# Properties predicted by machine learning (not calculations)

Compound & Theory & Remark & Work of separation [J/m²] \\
\hline
LaPb3(110) [Pm-3m]/Ag(100) [Fm-3m] interface & ML-r²SCAN+rVV10 & this method failed a lab check & 1.62 \\
Ti(10-11) [P63/mmc]/LuMg(100) [Pm-3m] interface & ML-r²SCAN+rVV10 & this method failed a lab check & 2.83 \\
P-4m2 CdZnTe2(100) [zincblende (110)] on Pnna GeAsSe(001) & ML-r²SCAN+rVV10 & this method failed a lab check & 0.21 \\
Fm-3m Pt(100) on P-6c2 BaTiSi3O9(11-20) & ML-r²SCAN+rVV10 & this method failed a lab check & 1.16 \\